A fitted model's guesses for known or invented materials (not first-principles results).

Compound & Symmetry & Functional & Onset of direct absorption at 1 per μm [eV] \\
\hline
Na2TlLiF6 & R3 & ML-r2SCAN+rVV10 shifted to the HSE06 gap & 5.56 \\
FrK$_{2}$Tl$_{3}$Cl$_{6}$ & C2/m, #12 & ML-r2SCAN+rVV10 shifted to the HSE06 gap & 4.70 \\
RbPb2TiCl8 & P-1 & ML-r2SCAN+U+rVV10 shifted to the HSE06 gap & 3.65 \\
Ca$_{16}$Te$_{12}$Se$_{3}$S & P$\bar{3}$m1, #164 & ML-r2SCAN+rVV10 shifted to the HSE06 gap & 3.29 \\
LiInGe$_{2}$O$_{6}$ & C2/c, #15 & ML-r2SCAN+rVV10 shifted to the HSE06 gap & 4.68 \\
Rb$_{2}$YIO$_{6}$ & R32, #155 & ML-r2SCAN shifted to the HSE06 gap & 4.80 \\
KPaAs2 & R-3m & ML-r2SCAN+rVV10 shifted to the HSE06 gap & 1.99 \\
YAu3S3 & Pbcm & ML-r2SCAN+rVV10 shifted to the HSE06 gap & 2.15 \\
CuPdCl$_{4}$ & P6$_{2}$22, #180 & ML-r2SCAN+rVV10 shifted to the HSE06 gap & 2.39 \\
HgCd2S3 & I-4m2 & ML-r2SCAN+rVV10 shifted to the HSE06 gap & 1.49 \\
Zn$_{2}$C & Fm$\bar{3}$m, #225 & ML-r2SCAN shifted to the HSE06 gap & 2.08 \\
SmY$_{3}$O$_{6}$ & Ia$\bar{3}$, #206 & ML-r2SCAN shifted to the HSE06 gap & 5.67 \\
C7H6Cl2N2Se & P-1 & ML-r2SCAN+rVV10 shifted to the HSE06 gap & 3.21 \\
Ba3CrNp2O9 & P21 & ML-r2SCAN shifted to the HSE06 gap + SOC & 2.29 \\
ReMn$_{4}$O$_{8}$ & R$\bar{3}$m, #166 & ML-r2SCAN+U shifted to the HSE06 gap & 1.20 \\
NaLiGeBr$_{4}$ & Fdd2, #43 & ML-r2SCAN+rVV10 shifted to the HSE06 gap & 3.76 \\